Estimated by a model fitted to DFT

We ran estimated r2SCAN on P migration by the interstitial mechanism in Ge [Fd-3m] (diamond-cubic, charge -1) and found that its migration energy is 0.64 eV. When substitutional Mn on the Ge sublattice diffusing with a Ge vacancy with charge -3 in GeO2 [P42/mnm] (rutile) is calculated with ML-r2SCAN, the migration barrier is 3.12 eV.